# Predictions of a model fitted to DFT for real and hypothetical materials (not calculations)

ML-DFT (r2SCAN) predicts that Rh$_{5}$Ga$_{4}$Hf [P4/mmm, No. 123] has an electrical resistivity times electron mean free path (ρ·λ) for transport along the best axis of 14.8 ×10⁻¹⁶ Ω m².
ML-DFT (r2SCAN) predicts that Zn2Ni3P [P63/mmc] has an electrical resistivity times electron mean free path (ρ·λ) for transport along the best axis of 9.1 ×10⁻¹⁶ Ω m².
ML-DFT (r2SCAN) predicts that YSbPd$_{4}$Zn$_{2}$ [P-6m2, No. 187] has an electrical resistivity times electron mean free path (ρ·λ) for transport along the best axis of 11.4 ×10⁻¹⁶ Ω m².
ML-DFT (r2SCAN) predicts that LaY$_{4}$Pt [C2/m, No. 12] has an electrical resistivity times electron mean free path (ρ·λ) for transport along the best axis of 20.8 ×10⁻¹⁶ Ω m².
ML-r2SCAN+rVV10 gives Ca$_{2}$YBiC [Pm, No. 6] an electrical resistivity times electron mean free path (ρ·λ) for transport along the best axis of 154 ×10⁻¹⁶ Ω m².
ML-DFT (r2SCAN) predicts that Fe$_{5}$Ga$_{2}$Sb [I4/mmm, No. 139] has an electrical resistivity times electron mean free path (ρ·λ) for transport along the best axis of 13.7 ×10⁻¹⁶ Ω m².
ML-DFT (r2SCAN) gives Ba5La [Cm] an electrical resistivity times electron mean free path (ρ·λ) for transport along the best axis of 52.3 ×10⁻¹⁶ Ω m².
ML-DFT (r2SCAN) predicts that AlAg$_{5}$Sn$_{2}$ [Pmm2, No. 25] has an electrical resistivity times electron mean free path (ρ·λ) for transport along the best axis of 11.5 ×10⁻¹⁶ Ω m².